Estimated by a model fitted to DFT

At the surrogate r2SCAN+rVV10 level, Ga(001)/PbSe(100) (remark: this method failed a lab check: work of separation) shows an ideal work of separation of 0.6 J/m^2. At the surrogate r2SCAN+rVV10 level, PdCoO2(01-15)/CsAu(110) (remark: this method failed a lab check: work of separation) shows an ideal work of separation of 1.1 J/m^2. At the surrogate r2SCAN+rVV10 level, Bi(01-12)/Nb(100) shows an ideal work of separation of 3 J/m^2. According to surrogate r2SCAN+rVV10, TiAlN2(001) [rock salt (100)]/ZrRu(100) has an ideal work of separation of 3.7 J/m^2. At the surrogate r2SCAN+rVV10 level, hexagonal La(0001)/Mo(111) shows an ideal work of separation of 3.2 J/m^2. At the surrogate r2SCAN+rVV10 level, Pt(110)/PtSn(10-11) shows an ideal work of separation of 3.5 J/m^2. According to surrogate r2SCAN+rVV10, WSi2(001)/Rb2O(110) (remark: this method failed a lab check: work of separation) has an ideal work of separation of 1.8 J/m^2. According to surrogate r2SCAN+rVV10, MoSi2(101) with a Mo(110) overlayer (remark: this method has passed no lab check, and failed one on pairs that react) has an ideal work of separation of 4.4 J/m^2.